# Estimates from a network trained on simulations for real and hypothetical materials (not first-principles results)

BaY6Si3B6O24Br2 in P3m1 by ML-r2SCAN shifted to the HSE06 gap => refractive index at 589 nm (across c) 1.82
NaFeAs2O7 in P2_1/c by ML-r2SCAN+U shifted to the HSE06 gap => Abbe number 26.7